Estimated by a model fitted to DFT

estimated r2SCAN+rVV10 gives NbGe2 (10-10) (P6222) on RhTe (10-10) (P63/mmc) an interfacial work of separation of 2 J/m^2.
estimated r2SCAN+rVV10 gives P4/nmm ZrS(001) on P-6m2 WC(10-10) an interfacial work of separation of 2.85 J/m^2.
estimated r2SCAN+rVV10 predicts that ScB2 (11-20) (P6/mmm) on Ca (111) (Fm-3m) has an interfacial work of separation of 2.15 J/m^2.
estimated r2SCAN+rVV10 gives I4/mmm WSi2(001) on Pm-3m NiAl(110) an interfacial work of separation of 3.04 J/m^2.
estimated r2SCAN+rVV10 predicts that TiN (001) on a PtSi (210) substrate (remark: this method has passed no lab check, and failed one on pairs that react) has an interfacial work of separation of 1.62 J/m^2.
estimated r2SCAN+rVV10 predicts that Zr5Te4 (100) (I4/m) on TiSe (10-10) (P63/mmc) has an interfacial work of separation of 0.36 J/m^2.
estimated r2SCAN+rVV10 gives Pt (111) on a NaF (110) substrate (remark: this method failed a lab check: a work of adhesion's change between two substrates) an interfacial work of separation of 0.58 J/m^2.
estimated r2SCAN+rVV10 predicts that I-43d Sc4C3(110) on P4/nmm LaOF(100) has an interfacial work of separation of 1.82 J/m^2.
estimated r2SCAN+rVV10 predicts that Na (110) (Im-3m) on Hf3Al3C5 (0001) (P63/mmc) has an interfacial work of separation of 1.03 J/m^2.
estimated r2SCAN+rVV10 gives Mo (100) (Im-3m) on Nb2GaC (0001) (P63/mmc) an interfacial work of separation of 4.88 J/m^2.
estimated r2SCAN+rVV10 predicts that Pnma ZrPtGe(001) on Pm-3n V3Ge(111) has an interfacial work of separation of 4.39 J/m^2.
estimated r2SCAN+rVV10 predicts that Pt3Sn(111) on NaCl(110) (rock salt structure) (remark: this method failed a lab check: a work of adhesion's change between two substrates) has an interfacial work of separation of 0.5 J/m^2.
estimated r2SCAN+rVV10 predicts that Pt (111) on a Mo2C (110) substrate (remark: this method has passed no lab check, and failed one on pairs that react) has an interfacial work of separation of 4.54 J/m^2.
estimated r2SCAN+rVV10 predicts that Be(0001) on LaOBr(001) (matlockite structure) (remark: this method failed a lab check: a work of adhesion's change between two substrates) has an interfacial work of separation of 0.19 J/m^2.
estimated r2SCAN+rVV10 predicts that Li (100) (Im-3m) on Ge (100) (Fd-3m) (remark: this method failed a lab check: work of separation) has an interfacial work of separation of 2.09 J/m^2.
estimated r2SCAN+rVV10 gives Nb5B6 (010) (Cmmm) on Nb3Pt (100) (Pm-3n) an interfacial work of separation of 4.75 J/m^2.
estimated r2SCAN+rVV10 predicts that TiO2 (110) (P42/mnm) on HgCdTe2 (112) (P-4m2) [zincblende (110)] has an interfacial work of separation of 0.48 J/m^2.
estimated r2SCAN+rVV10 predicts that HfZrO4 (001) (P-1) [baddeleyite (001)] on Zr3GeO8 (001) (I-42m) has an interfacial work of separation of 3.28 J/m^2.
estimated r2SCAN+rVV10 gives Sb (0001) on a BeAl2O4 (101) substrate (remark: this method failed a lab check: a work of adhesion's change between two substrates) an interfacial work of separation of 0.39 J/m^2.
estimated r2SCAN+rVV10 predicts that Fm-3m Ni(111) on C2/m TiO(20-1) has an interfacial work of separation of 3.61 J/m^2.
estimated r2SCAN+rVV10 gives Co2MnGe (100) (Fm-3m) on TiS2 (0001) (P-3m1) (remark: this method failed a lab check: work of separation) an interfacial work of separation of 2.1 J/m^2.
estimated r2SCAN+rVV10 gives ZnWO4 (110) (P2/c) on PbTi3O7 (001) (P21/m) an interfacial work of separation of 1.28 J/m^2.
estimated r2SCAN+rVV10 gives P63/mmc PtSb(10-11) on C2/m MgV2O6(001) (remark: this method failed a lab check: work of separation) an interfacial work of separation of 0.59 J/m^2.
estimated r2SCAN+rVV10 predicts that P63/m Nb3Te4(10-10) on P21/m PbTi3O7(100) (remark: this method failed a lab check: work of separation) has an interfacial work of separation of 1.42 J/m^2.